According to ML-r2SCAN+rVV10, melt-quenched amorphous tin-germanium-silicon-antimony (17 at.% Sn, 21 at.% Ge, 23 at.% Si and 39 at.% Sb) (remark: a learned potential made the glass) has a density of 5.53 g/cm³.
According to ML-r2SCAN+rVV10, melt-quenched amorphous K$_{25.3}$Hf$_{12.9}$Ti$_{7.8}$O$_{54}$ (remark: a learned potential made the glass) has a density of 4.83 g/cm³.
According to ML-r2SCAN+rVV10, amorphous Ge86Ta14 oxide (remark: a learned potential made the glass) has a density of 4.24 g/cm³.
At the ML-r2SCAN level, melt-quenched amorphous zirconium-copper-boron-nitrogen (35 at.% Zr, 21 at.% Cu, 36 at.% B and 8 at.% N) (remark: a learned potential made the glass) shows a density of 6.48 g/cm³.